Estimates, from a fitted model

Hint: Na3Co2F7 has an ML-estimated shear modulus of 28.1 gigapascals.
Chapter 3 focuses on Zn0.9Ge1.1O2, with an ML-estimated work function of 4.39 electron volts.